Surrogate-model predictions (not calculations).

Compound & Symmetry & Method & Heat of formation [eV atom⁻¹] \\
\hline
Al2MoO4 & P21/m & ML-r2SCAN+U & -2.7 \\